It is well established that the ML-estimated volume per atom of Dy2GaPd2 is 19.58 Å³ per atom. It is well established that the ML-estimated volume per atom of Pb0.999Co0.001CO3 is 12.98 Å³ per atom.